Estimates, from a fitted model

The standard ML-estimated fundamental band gap of Sb0.8Bi1.2O3 is 2.84 electronvolts.

The standard ML-estimated formation enthalpy of B25Mn3Sc2 is -0.46 eV/atom.

The standard ML-estimated melting point T_m of AlEu2 is 1211 K.

The standard ML-estimated Debye characteristic temperature of Sr2Mg15.3Sn1.7 is 330 K.

The standard ML-estimated formation enthalpy of Li3CoO3 is -1.79 eV/atom.

The standard ML-estimated thermal conductivity of ZnSnP1.4As0.6 is 2.15 W/(m K).

The standard ML-estimated Debye characteristic temperature of Ag4LuTl is 206 K.

The standard ML-estimated formation enthalpy of NaPd3 is -0.04 eV/atom.

The standard ML-estimated lattice constant a of hexagonal BiFeYb (space group No. 194) is 5.360 angstroms.

The standard ML-estimated Debye characteristic temperature of DyNb4In8 is 196 K.

The standard ML-estimated Debye characteristic temperature of Y6Co0.27Ga2.73 is 244 K.

The standard ML-estimated volume per atom of BCaLaO5Sr is 13.20 Å³.

The standard ML-estimated fundamental band gap of Pb0.6Ag0.4Se is 0.63 electronvolts.

The standard ML-estimated highest optical phonon frequency of Ge0.76Sn0.24 is 262 cm⁻¹.

The standard ML-estimated thermal conductivity of BiCaFO3Sr is 1.65 W/(m K).

The standard ML-estimated fundamental band gap of Si0.99Zn0.01NF is 7.27 electronvolts.